Approximate values from a learned model for real and hypothetical materials (not first-principles results).

Calculations on a Hᵢ center in ordered CaSn₀.₂₅Ge₀.₇₅O₃ in P2/c with ML-r2SCAN with HSE06 band edges (remark: further charges may be stable) yield a trap level Et − Ev (+/0) of 4.10 eV.

With ML-r²SCAN, we obtain for the (012) surface plane of Te₂₄Pt₇N in Pm a surface energy per unit area of 0.26 J/m^2.

With ML-r2SCAN+rVV10, we obtain for the HfNBr bilayer (remark: this method failed a lab check) a W_sep of 0.254 J/m^2.

Calculations on a V_Cl center in Rb₂PtCl₆ in Fm3̄m with ML-HSE06 (remark: further charges may be stable) yield a trap level Et − Ev (+/0) of 1.04 eV.

Calculations on P on Te's site in Nb2Te9 in P-1 with ML-HSE06 (remark: further charges may be stable) yield a trap level Et − Ev (+/0) of 0.08 eV.

With ML-r²SCAN, we obtain for Sr₂ZnGeSe₂ in Pmm2 a bulk resistivity at room temperature of 54 micro-ohm cm.

With ML-HSE06 with spin–orbit coupling, we obtain for GaSb₀.₄₃₇₅As₀.₅₆₂₅/In₀.₀₆₂₅Al₀.₉₃₇₅As₀.₇₅P₀.₂₅ grown on InP(001) (remark: this method failed a lab check) a conduction-band edge of the second layer above that of the first layer of 0.09 eV.

With ML-r2SCAN+rVV10, we obtain for ordered GeSe₀.₇₅S₀.₂₅ in P2/c a hole effective mass of 0.264 m₀.

With ML-HSE06, we obtain for ZrW₃O₈ in Pm3̄m a predicted band-gap energy of 2.29 eV.

Calculations on P₁₂H₁₂Cl₆Cu₂Zr in P2₁/m with ML-r2SCAN+rVV10 yield a hole effective mass of 4.5 m₀.

With ML-r2SCAN with HSE06 band edges, we obtain for the MgGa₂/6H-SiC(0001) metal-semiconductor junction (remark: this method failed a lab check) an Ec − EF at the interface of 1.13 eV.

With ML-r2SCAN+rVV10, we obtain for BeO(101̄0) deposited on BaF₂(110) (remark: this method failed a lab check) an ideal work of separation of 0.83 J/m^2.

Calculations on K3Zn2Ni4Ge3F24 in P-4m2 with ML-HSE06 yield a predicted band-gap energy of 0.00 eV.

Calculations on Sr₃Si₄Se in I4/mcm with ML-r2SCAN+rVV10 yield a predicted band-gap energy of 0.79 eV.

With ML-r2SCAN+rVV10 with HSE06 band edges, we obtain for BiOF(001) with a Rh(100) overlayer (remark: this method failed a lab check) an Ec − EF at the interface of 1.17 eV.

With ML-r²SCAN, we obtain for RbLiY2O4 in Cmcm a hole effective mass of 4.1 m₀.